Within ML-r²SCAN, GeSb3Se6 (R3) is found to have a heat of formation of -0.17 eV atom⁻¹.
CuSn16Ga15As32 (I-4m2) was studied in ML-HSE06, where its estimated band-gap energy equals 0.04 eV.
RbLaGe4Mo4O22 (P4/mmm) was studied in ML-HSE06, where its estimated band-gap energy equals 3.42 eV.
Within an ML model of the study of adsorption in HSE06+D4 (starting from r2SCAN's structures), FePdAg(1 3 0) (Cmcm) is found to have a HSE06-D4 adsorption energy of CH3 of 0.56 eV.